# Surrogate-model predictions (not calculations)

ML-r²SCAN run on Ba3Cu2Fe2O5Se2 in I4/mmm finished: electron effective mass = 18.8 m0
ML-r2SCAN+rVV10 run on Sr3MgPo4 in Cmmm finished: electron effective mass = 0.267 m0
ML-r²SCAN run on Cs2BaLi2Be2H10 in Cm finished: electron effective mass = 0.92 m0
ML-r²SCAN run on Ba4KB3N6 in Im-3m finished: electron effective mass = 0.54 m0
ML-r2SCAN+rVV10 run on Si9H6N6 in P-1 finished: electron effective mass = 0.88 m0
ML-HSE06 with spin-orbit coupling where it matters, over all directions run on MgGa2SnN4 in Pmn21 finished: electron effective mass = 0.203 m0
ML-r2SCAN+U run on IrKCs2OF5 in I4mm finished: electron effective mass = 16.1 m0
ML-r2SCAN+rVV10 run on YTbLi2Te4 in Cm finished: electron effective mass = 0.45 m0